# Approximate values from a learned model for known or invented materials

compound; space group; theory; result
AlF9GeTi; F23; ML-r2SCAN; bulk modulus B_0 28.2 GPa
film of perovskite KTaO3(110) on rhombohedral YOF(0001); -; ML-r²SCAN+rVV10 with HSE06 band edges; valence band discontinuity ΔE_v (positive if higher in the film) -0.05 eV
CuIrNiPd4U; P4/mmm; ML-r2SCAN; ω_p 3.36 eV
Pt host with N solute at T = 850 K; -; ML-r2SCAN; grain-boundary segregation free energy ΔG_seg -0.32 eV